Machine-learned estimates follow: all values approximate what the named method would give, and none is a calculation or measurement. Some random noise has been added.

Within surrogate r2SCAN, the interface segregation energy (lowest-energy interface site minus semiconductor bulk site) for ZrGe on SiGe(110) with an interstitial Na atom at the interface (remark: an idealized interface) comes to about -0.9 eV.
Surrogate r2SCAN puts the segregation energy (best interface site versus semiconductor bulk, negative values favour pile-up) for Sn on the Si sublattice at the junction of TaS2 and Si(001) (remark: an idealized interface) at about -0.8 eV.
In surrogate r2SCAN, the dopant segregation energy associated with interstitial N placed at the ScGe-on-SiGe(001) interface (remark: an idealized interface) is about -2.92 eV.
In the case of Mn at an interstitial site located at the Si(111)/PtGe boundary (remark: an idealized interface), the minimum segregation energy (interface minus semiconductor interior, at the most favourable site) from surrogate r2SCAN is about -1.0 eV.
The surrogate r2SCAN functional places the interfacial dopant segregation energy for MgGa2 on Si(111) with Sn at a site normally held by Si at the interface (remark: an idealized interface) at -0.44 eV.
For a system consisting of interstitial Ru at the plane of contact between Nb5Si3 (relaxed from COD 1528784) and SiGe(001) (remark: an idealized interface), the surrogate r2SCAN segregation energy (minimum dopant energy over interface sites minus its energy within the semiconductor) is -3.0 eV.
For substitutional B at the interface between Li and Si(001) (remark: an idealized interface), the interface segregation energy (referenced to the dopant inside the semiconductor, negative if the best interface site attracts it) expected from surrogate r2SCAN is about -0.92 eV.
The entry for the Ge-on-Si substitution where a-TiO2 meets Si(001) (remark: an idealized interface; a learned potential made the glass) records the surrogate r2SCAN minimum segregation energy (interface minus semiconductor interior, at the most favourable site) as -0.2 eV.
